A fitted model's guesses for possibly hypothetical materials.

an ML model of a learned potential run on amorphous Sb13Te70Se17 finished: ρ = 5.73 g/cm3
ML-r2SCAN+rVV10 run on ReSbO2F8 in P21/c finished: hole effective mass = 28.7 m_0
ML-r2SCAN+rVV10 run on hexagonal Ru (0001) with a hexagonal Pd2Ge (10-10) overlayer (remark: this method failed a lab check) finished: work of separation per unit area = 3.76 J/m2
ML-HSE06 on a learned potential's paths run on Al3Sb2N in P63mc, Al migration by the interstitial mechanism, charge: 2, path: the easiest finished: migration energy ΔE_m = 0.73 eV